Estimates from a network trained on simulations for real and hypothetical materials (not simulated directly):

| compound | space group | case | functional | defect formation energy [eV] |
|---|---|---|---|---|
| NbZr$_{4}$N$_{4}$ | I4/m | neutral V$_{N}$ center, N-rich growth conditions | ML-r²SCAN | 3.76 |